Machine-learning estimates, not calculations

Calculations on a complex of Fe at an In site and Y at an In site in bixbyite In2O3 with ML-estimated HSE06 (remark: shallow levels aren't counted) yield a 0/-1 thermodynamic level below the CBM of 0.11 eV. Calculations on molybdenum on the gallium site next to a nitrogen atom occupying an oxygen site in β-Ga2O3 with ML-predicted HSE06 (remark: shallow levels aren't counted) yield a transition level below conduction band (+4/+2) of 3.68 eV. Calculations on As in place of one N atom paired with Hf at a Si site in β-Si3N4 with ML-estimated HSE06 (remark: shallow levels aren't counted) yield a transition level below conduction band (+1/0) of 4.38 eV. With estimated HSE06, we obtain for Ta substituting for Cu and a vacant Cu site side by side in cuprite (Cu2O) (remark: shallow levels aren't counted) a +1/0 thermodynamic level below the CBM of 0.23 eV.